formula  space group  system  method  remark  result
KZnF3(100) on Ca4Sb2O(001)  -  -  ML-r²SCAN+rVV10 with HSE06 band edges  -  valence-band offset (KZnF3 minus Ca4Sb2O) -5.05 eV
amorphous 61.4Y2O3·24.6SiO2·10.5Ta2O5·3.5Al2O3  -  -  an ML model of a learned potential  -  density (d) 5.18 g cm⁻³
Sr2V2O7  C2/m  -  ML-r2SCAN  without LO-TO splitting  highest-frequency Γ mode without LO–TO splitting 939 1/cm
Y24Co7CuTe8  I-42m  -  ML-r²SCAN+rVV10  -  B_0 64 GPa
Sc2Te2Se  Pbcn  -  ML-HSE06  -  formation enthalpy -1.60 eV atom⁻¹
V7NiMoIrW10  I4/mcm  -  ML-r2SCAN  -  plasma energy 3.76 eV
a-Ge7As20Te73  -  -  ML-r²SCAN+D3  a learned potential made the glass  estimated electronic band gap ignoring tail states 0.95 eV
WGe2–AlAs(110) interface  -  -  ML-r2SCAN  -  interfacial energy 1.40 J/m²
Np3Te4  I-43d  -  ML-r²SCAN+rVV10  -  direction-averaged coefficient of linear thermal expansion (CLTE) at room temperature 15.2 10⁻⁶/K
MgHSF  P21/m  -  ML-HSE06+D3  -  estimated energy gap 4.64 eV
Na3BiRu2(SeO4)6  P-1  -  ML-r2SCAN  -  formation enthalpy -1.02 eV atom⁻¹
a-Hf11Sb19Te70  -  -  ML-r²SCAN+rVV10  a learned potential made the glass  mass per unit volume 6.11 g cm⁻³
Ca(111)/Po(100)  -  -  ML-r²SCAN+rVV10  this method failed a lab check  work per unit area to separate the interface into two free surfaces 2.25 J/m²
R-3m LiRhO2(0001) on P-3m1 La2O2S(01-11)  -  -  ML-r²SCAN+rVV10  this method failed a lab check  work per unit area to separate the interface into two free surfaces 0.85 J/m²
a-ZrO2 covered by GaTa, with 4.5 interfacial O atoms per nm²  -  -  ML-r2SCAN  a learned potential made the glass  rigid work of separation 3.00 J/m²
ScAuSn  F-43m  Ta at the Sc position (TaSc)  ML-HSE06  further charges may be stable  E(1+/0) - E_VBM 0.19 eV
Ba2Ga6CoPd  Cmcm  -  ML-r2SCAN  without LO-TO splitting  highest-frequency Γ mode without LO–TO splitting 266 1/cm
Bi2Pb3Se6  R-3m  -  ML-HSE06  -  estimated energy gap 0.78 eV
Ir(111)–KMgF3(110) (cubic perovskite structure) interface  -  -  ML-r²SCAN+rVV10  this method failed a lab check  reversible work per unit area to separate the interface into two free surfaces 0.56 J/m²
amorphous 67.4SiO2·22.1BaO·10.5Al2O3  -  -  ML-r2SCAN  a learned potential made the glass  form. energy -3.06 eV atom⁻¹
a-Nb43C57 (ρ = 2.924 g/cm³)  -  -  ML-r²SCAN+rVV10  a learned potential made the glass  energy of formation from the elements 0.15 eV atom⁻¹
WN on 3C-SiC(110)  -  -  ML-r²SCAN with HSE06 band edges  this method failed a lab check  n-type barrier height 0.24 eV
C11H7FB3  P-1  -  ML-HSE06  -  estimated energy gap 2.57 eV
TaVMn2  Fm-3m  -  ML-r2SCAN  -  shear modulus μ 124 GPa
Rb3VSe4  Pnma  Rb on the vanadium site (Rb_V)  ML-r²SCAN+rVV10 with HSE06 band edges  further charges may be stable  E(1+/0) - E_VBM 0.73 eV
CuSe2–GaSb(001) interface  -  -  ML-r2SCAN  -  interfacial energy -0.05 J/m²
Cd2SiAs4  Pnma  (001) face  ML-r2SCAN  -  E_vac − E_VBM 4.85 eV
Ba7Zr(BO3)6  R-3  Eu at the Ba position (EuBa), at the chemical potential limit most favorable to the defect  ML-r²SCAN with HSE06 band edges  further charges may be stable  formation energy (E_F = E_g/2) -0.05 eV
AcAgZnN2  P3m1  -  ML-r2SCAN  -  electron effective mass 0.163 m_e
RbLiH4Se4N6  Pnma  -  ML-r²SCAN+rVV10  -  hole effective mass m_p* 3.16 m_e
cubic GaN(110) on Gd3BiO3(100)  -  -  ML-r²SCAN+rVV10 with HSE06 band edges  4f levels left out  valence-band offset (GaN minus Gd3BiO3) -3.06 eV
Al3Sc(111)–ThO2(110) (fluorite structure) interface  -  -  ML-r²SCAN+rVV10 with HSE06 band edges  -  n-type barrier height 2.32 eV